Approximate values from a learned model for materials that may not exist:

Ba₁₁Hg₅Bi₄Sb₄ [#166], T = 300 K | ML-r²SCAN+rVV10 | thermal diffusivity α (lattice only): 0.52 mm²/s
Li₆Si₂O₇ [#113], T = 300 K | ML-r2SCAN | thermal diffusivity α (lattice only): 1.49 mm²/s
Ge2SeS3 [P-6m2], at 300 K | ML-r²SCAN+rVV10 | thermal diffusivity α (lattice only): 6.4 mm²/s
BeSr₂CaSe₄ [#10], T = 300 K | ML-r²SCAN+rVV10 | thermal diffusivity α (lattice only): 2.05 mm²/s
Sr₂ZnCd₃SbP₃ [#2], T = 300 K | ML-r²SCAN+rVV10 | thermal diffusivity α (lattice only): 0.95 mm²/s
ZnGaAlSe₄ [#82], T = 300 K | ML-r²SCAN+rVV10 | thermal diffusivity α (lattice only): 5.8 mm²/s
Sr₂MgN₂ [#139], T = 300 K | ML-r2SCAN | thermal diffusivity α (lattice only): 3.90 mm²/s
Ag₂Al₂Se₃Te [#5], T = 300 K | ML-r2SCAN | thermal diffusivity α (lattice only): 0.43 mm²/s
BaCuTlF₇ [#24], T = 300 K | ML-r2SCAN | thermal diffusivity α (lattice only): 0.43 mm²/s
BeZnSbF [#129], T = 300 K | ML-r2SCAN | thermal diffusivity α (lattice only): 1.46 mm²/s
HfTi3Bi4O14 [R-3], at 300 K | ML-r2SCAN | thermal diffusivity α (lattice only): 0.51 mm²/s
SrS₂O₅ [#60], T = 300 K | ML-r2SCAN | thermal diffusivity α (lattice only): 0.54 mm²/s
HfTi₂Ni₄Sb₄ [#121], T = 300 K | ML-r2SCAN | thermal diffusivity α (lattice only): 4.4 mm²/s
Ni₂SnO₄ [#227], T = 300 K | ML-r²SCAN+U | thermal diffusivity α (lattice only): 9.6 mm²/s
Ca₂Eu₃Mg₅Sb₅H₅ [#129], T = 300 K | ML-r2SCAN | thermal diffusivity α (lattice only): 1.68 mm²/s
CuTa2F12 [P1], at 300 K | ML-r²SCAN+rVV10 | thermal diffusivity α (lattice only): 0.42 mm²/s
CsSmMgTe₃ [#63], T = 300 K | ML-r²SCAN+rVV10 | thermal diffusivity α (lattice only): 0.94 mm²/s
Ca₃YScS₆ [#167], T = 300 K | ML-r²SCAN+rVV10 | thermal diffusivity α (lattice only): 1.00 mm²/s
ZrSe₃ [#11], T = 300 K | ML-r²SCAN+rVV10 | thermal diffusivity α (lattice only): 2.81 mm²/s
LaBe₂VFeCuO₁₀ [#12], T = 300 K | ML-r²SCAN+U | thermal diffusivity α (lattice only): 1.75 mm²/s
Mg3KO4 [P2/c], at 300 K | ML-r²SCAN+U | thermal diffusivity α (lattice only): 2.47 mm²/s
SrCo(SeO3)2 [C2/c], at 300 K | ML-r2SCAN | thermal diffusivity α (lattice only): 0.89 mm²/s
K₂SiP₂ [#72], T = 300 K | ML-r²SCAN+rVV10 | thermal diffusivity α (lattice only): 2.02 mm²/s
Cu2CdGeSSe3 [Cm], at 300 K | ML-r²SCAN+rVV10 | thermal diffusivity α (lattice only): 2.27 mm²/s